Mg4BeCu2Pd12Pt3 in F-43m by ML-r2SCAN meta-GGA → R at λ = 650 nm 64.0 %
orthorhombic CuGeMg5 in Immm by ML-r2SCAN meta-GGA → R at λ = 650 nm 66.8 %
monoclinic AgAl6Ca2 in C2/m by ML-r2SCAN meta-GGA → R at λ = 650 nm 65.2 %
tetragonal Ca2N3Ni5 in P4/mbm by ML-r2SCAN meta-GGA → R at λ = 650 nm 44.6 %
tetragonal Ga6Ni7Pt2Sr3 in P4/m by ML-r2SCAN meta-GGA → R at λ = 650 nm 61.2 %
tetragonal Sc3Ti4Y in I4/mmm by ML-r2SCAN meta-GGA → R at λ = 650 nm 52.3 %
Pt3Ga7 in C2/m by ML-r2SCAN meta-GGA → R at λ = 650 nm 59.5 %
monoclinic Al11SrZn in C2/m by ML-r2SCAN meta-GGA → R at λ = 650 nm 83.6 %
monoclinic ordered BaMg0.5Zn1.5 in Cm by ML-r2SCAN meta-GGA → R at λ = 650 nm 58.8 %
tetragonal PdPt3Sr2Zn4 in P-4m2 by ML-r2SCAN meta-GGA → R at λ = 650 nm 62.5 %
trigonal Ca2LaRe2RhZn in P3m1 by ML-r2SCAN+rVV10 → R at λ = 650 nm 53.3 %
tetragonal ScTa in P4/nmm by ML-r2SCAN meta-GGA → R at λ = 650 nm 58.9 %